These calculated values have been blurred a little, so none is exact

o-HfO2 (space group Pca21, No. 29), Y-C pair (YHf–CO) by approximate HSE06 => binding energy (positive if they attract) (C_O(-1) + Y_Hf(-1) → C_O–Y_Hf(-2)) -0.16 eV